formula, method, remark, work per unit area to separate the interface without relaxation [J m-2]
interface between Au₃La and amorphous alumina, ML-r²SCAN, a learned potential made the glass, 1.70
"interface between crystalline Mo₃ScN₄ and amorphous hafnium oxide, with 4.5 O/nm² at the interface", ML-r²SCAN, a learned potential made the glass, 4.08
"interface between Au₃Zr and amorphous zirconia, with 4.5 O/nm² at the interface", ML-r²SCAN, a learned potential made the glass, 4.10
interface between Zn₃Mo and amorphous zirconia, ML-r²SCAN, a learned potential made the glass, 1.05
interface between Nb₃Fe and amorphous alumina, ML-r²SCAN, a learned potential made the glass, 2.74
"interface between Sc₃Zr and amorphous hafnium oxide, with 4.5 O/nm² at the interface", ML-r²SCAN, a learned potential made the glass, 3.95
interface between Zr₃La and amorphous silica, ML-r²SCAN, a learned potential made the glass, 2.41
crystalline HfTi on amorphous HfO2, ML-r²SCAN, a learned potential made the glass, 4.27
interface between crystalline ruthenium nitride and amorphous hafnium silicate, ML-r²SCAN, a learned potential made the glass, 1.01
interface between Sn₃Ti and amorphous zirconia, ML-r²SCAN, a learned potential made the glass, 1.13
interface between Rh₃Al and amorphous hafnium oxide, ML-r²SCAN, a learned potential made the glass, 2.10
"interface between TiZr and amorphous hafnium oxide, with 7 O/nm² at the interface", ML-r²SCAN, a learned potential made the glass, 3.39